# Learned estimates of DFT results for known or invented materials

We ran ML-r2SCAN meta-GGA on Sc₆PdP₂Se₃ in C2/m, #12 and found that its estimated band gap is 0.00 eV.
When Sr₃La₃TlCd₂O₁₂ in P-4m2, #115 is calculated with ML-r2SCAN+U, the shear modulus is 41.6 GPa.
We ran ML-r2SCAN meta-GGA on amorphous Sb59Al30Ta11 oxide (remark: a learned potential made the glass) and found that its ΔEf is -2.27 eV/atom.
When TaInRu₂Au in P4/mmm, #123 is calculated with ML-r2SCAN meta-GGA, the free-carrier plasma frequency is 3.90 eV.
When a neutral iron monovacancy (V_Fe) in NbMnFe₄ in F-43m, #216 (Fe-rich) is calculated with ML-r2SCAN meta-GGA, the E_form is 2.26 eV.
When the Pd₈AuGe₂(20-1) surface in C2/m, #12 is calculated with ML-r2SCAN meta-GGA, the E_vac − EF is 4.79 eV.
We ran ML-r2SCAN meta-GGA on the LaFe₄Ge₂(211) surface in P4₂/mnm, #136 and found that its E_vac − EF is 3.77 eV.
When the AgCu₃F₇(001) surface in P-1, #2 (from the bulk band edges) is calculated with ML-HSE06 hybrid DFT, the ionization potential is 7.61 eV.
We ran ML-HSE06 + SOC on AlAs/Si₁₋ₓSnₓ (x = 0.09375), (110) orientation, at the in-plane lattice constant of Si₀.₂₅Ge₀.₇₅ (remark: this method failed a lab check) and found that its conduction band offset Ec(second layer) − Ec(first layer) is -0.25 eV.
We ran ML-r2SCAN meta-GGA on a neutral N vacancy in Ca2GaGeN in P21/m (N-rich) and found that its E_form is 2.20 eV.
When Ir (001) bonded to LiF (001) is calculated with ML-r2SCAN+rVV10 with HSE06 band edges, the ΦBn is 6.67 eV.
We ran ML-r2SCAN+U and HSE06 on Mg2(CO3)F2 in C2/c and found that its optical permittivity ε_opt is 2.25.
We ran ML-r2SCAN+rVV10 with HSE06 band edges on the single-layer SnSe/ZrSiS interface (remark: this method failed a lab check) and found that its ΦBn is 1.33 eV.
When GaP/Al0.25Ga0.75As0.4375P0.5625 on GaAs(001) is calculated with ML-HSE06 + SOC (remark: this method failed a lab check), the conduction band offset Ec(second layer) − Ec(first layer) is 0.17 eV.
When amorphous Zr66Al30Mg4 oxide is calculated with ML-r2SCAN+rVV10 (remark: a learned potential made the glass), the energy of formation is -3.52 eV/atom.
When Sr₂CaBN₃ in P4/mmm, #123 is calculated with ML-HSE06 hybrid DFT, the optical permittivity ε_opt is 4.60.
When vasilite (Pd₁₆S₇) is calculated with ML-r2SCAN meta-GGA, the estimated band gap is 0.00 eV.
When In0.125Ga0.875As/In0.4375Ga0.5625P on GaAs0.875Sb0.125(001) is calculated with ML-HSE06 + SOC (remark: this method failed a lab check), the valence band offset Ev(first layer) − Ev(second layer) is 0.42 eV.
When LuScTa₂O₈ in P2, #3 is calculated with ML-r2SCAN meta-GGA, the estimated band gap is 4.57 eV.
When a substitutional lead impurity at the thallium site (Pb_Tl) in TlGe₂Sb₃ in Cc, #9 is calculated with ML-HSE06 hybrid DFT (remark: further charges may be stable), the charge-state transition level (0/−1) referenced to the VBM is 0.30 eV.
When CsLa₂AgSe₄ in Cmcm, #63 (temp. 300 K) is calculated with ML-r2SCAN+rVV10, the κ_lat without phonon-isotope scattering is 1.50 W m⁻¹ K⁻¹.
When Sr₆Eu₄Ta₃Bi₁₅Pt₂Rh₂₀ in Pmm2, #25 is calculated with ML-r2SCAN meta-GGA, the free-carrier plasma frequency is 1.90 eV.
We ran ML-r2SCAN with HSE06's shift on amorphous Ge₁₅Se₆₁S₁₁Te₁₃ (remark: a learned potential made the glass; this method failed a lab check) and found that its estimated optical gap E_opt from Tauc extrapolation is 1.41 eV.
When the TiPtBe₄(311) surface in F-43m, #216 is calculated with ML-r2SCAN meta-GGA, the surface energy per unit area is 2.60 J/m^2.